ML-HSE06 hybrid DFT gives Fr2PoO3 (space group P-3, #147) a predicted VBM–CBM gap of 4.31 eV.